Output of a DFT surrogate for real and hypothetical materials (not simulated directly).

Ba1 Sn2 (P6/mmm, no. 191), (112̄2) surface; ML-r²SCAN; surface energy: 0.37 J/m^2
B1 Mg2 Pd1 Zn11 Zr1 (Cmmm, no. 65); ML-r²SCAN; modulus of rigidity (G): 43.1 GPa